Output of a DFT surrogate for known or invented materials (not first-principles results):

| formula | space group | theory | result |
|---|---|---|---|
| YSiTe3 | P21/c | ML-r2SCAN | mean sound speed 2.01 km/s |
| C₁₄H₈As₂O₄ | Pc | ML-r2SCAN+rVV10 | hole density of states mass 7.4 m_e |